Estimates, from a fitted model

# ML-estimated atomic volume Ω [Å³ per atom]; ML-estimated bulk modulus [GPa]
Mn3O12Rh2Si3, 10.6, 168
H4MgNa2O10Se2, 10.9, 41.4
Al2Ba2F9Na2O4P (P2_1/c), 12.9, 63
Ca3Fe3Ge2O14Sb, 12.7, 106
Cs2In2S6Sn, 30, 19.1
BaCr2Si2, 21, 61
TaHg2H9C5Cl4O2, 14.5, 11.6
BaF6H4IrO2, 11.8, 27.9
GdGe2Nb2, 19.2, 116
B6INa2O10Rb, 13.4, 48.3
Rb0.7Cs0.3DyO2, 17.6, 86
CdO9RbV3, 16.2, 44.7
Ag3SbSe3, 24, 26.4
AgGdO12P4, 13.2, 65
Cl6NaRbSn, 28, 11.9
Ag4TeS2O6, 15.6, 38.9
ZrB2Pt5O10, 11.1, 206
Cu2Ga0.1Si0.9ZnS4, 18.3, 94
Ag3K2LaO4, 19.5, 48.6
SnH7C3SeIO, 14.8, 10.4
As2Bi3LiS8, 23, 35.9
CuRb6Se4, 38, 18.0
Co2LaSb6, 23, 90
DyGe2Zn (Immm), 19.3, 82